Estimates for ideal, clean interfaces

Compound  Theory  Remark  Work of separation [J/m²]
Al(001)/W2B(101)  ML-estimated r2SCAN+rVV10  this method has passed no lab check, and failed one on pairs that react  4.23
I4/mcm W2B(001) on top of P4/nmm LaCuOS(001)  ML-estimated r2SCAN+rVV10  this method failed a lab check: work of separation  3.08
P42/mnm CrO2(110) on P6/mmm TaB2(10-11)  ML-estimated r2SCAN+rVV10  -  1.89
P-3m1 HfSe2(0001) on Cmcm Ca3VN3(010)  ML-estimated r2SCAN+rVV10  -  0.78